Approximate values from a learned model for possibly hypothetical materials

AsNb3O9 in Cc; ML-r2SCAN; splitting of the top two valence bands: 0.029 eV